Calculated results with some random noise added

- 4H-SiC, extra, interstitial O atom beside a C_Si substitution: approximate HSE06 (remark: C_Si–O_i(+3) can rearrange into a lower defect; the host may rearrange around C_Si–O_i(+3); C_Si–O_i(+1) can rearrange into a lower defect; C_Si–O_i can rearrange into a lower defect) transition level above valence band (+3/+1) 0.23 eV
- monoclinic ZrO2, first-neighbour pair formed by a single Sr atom replacing Zr and Ge at a site normally held by Zr: approximate HSE06 (remark: the host may rearrange around Ge_Zr–Sr_Zr(+1); a lower state of Ge_Zr–Sr_Zr(+1) may be missing; the host may rearrange around Ge_Zr–Sr_Zr(0)) +1/0 thermodynamic level (from VBM) -0.14 eV
- β-Ga2O3, F-on-O substitution with Zn occupying one Ga site as its nearest neighbour: approximate HSE06 pair binding energy at total charge 0 0.74 eV
- Hf0.5Zr0.5O2 in hafnia's polar orthorhombic form, with Hf and Zr in alternate (001) planes, Y on the Hf sublattice directly beside Al substituting for Hf: approximate HSE06 binding energy of the pair in charge state -2 0.45 eV